crystal, symmetry, method, remark, result
Pb(111) on LiTaO3(10−10) (lithium niobate structure), -, ML-r2SCAN+rVV10, this method failed a lab check, contact angle 102 degrees
Ba6Al10GaPd3, P2/m, ML-r2SCAN, -, interband ε2 (3 eV) 11.6
cubic Rb2TeCl6 (100)/rhombohedral KLaTe2 (10-11), -, ML-r2SCAN+rVV10, -, shortest distance across 2.99 Å
Mo2OH8, P1, ML-r2SCAN+U+rVV10, -, estimated gap slope with log volume 1.39 eV